Estimated by a model fitted to DFT

Compound, Space group, System, Functional, Result
Al2O3, -, "W_Al-V_Al pair in the -2 charge state, corundum", ML-predicted HSE06, migration barrier 2.91 eV
BeO, P63mc, "C_O-V_O pair in the 0 charge state, wurtzite", estimated r2SCAN, long-range migration barrier 3.26 eV